Estimates, from a fitted model

compound | ML-estimated band gap [eV]
KLi2Gd4B5O15: 5.96
ZnIn2Se2.87Te1.13: 1.73
Zn0.6Fe0.4Te: 1.22
VLa2As2O9: 2.60
Co2CsB3O7: 3.42
NbCe2S5 (Pnma, orthorhombic): 1.16
La2Co2Te2O2.8S0.2: 1.13
TeBr: 1.40
CBr: 3.58
NiSnPr2O6: 3.18
Pr2Li8S3O12: 5.83
ZnSn2MgO6: 3.91
KCl0.9Br0.1: 7.95
Cd0.98Zn0.02Al2Te4: 2.34
BiSBr0.94Cl0.06: 1.91
Sn2CrScS5: 0.88
W2ZrO6: 0.83
Cu1.6Ni0.4O: 2.32
Cs2TeI2Cl4: 2.05
P4/nmm Ca2FeBrO3: 2.18
SnSe0.9I0.1: 0.92
NaBaH3: 3.94
Pb0.9Ba0.1TiO3 (P4mm, tetragonal): 3.60
ScIO: 3.38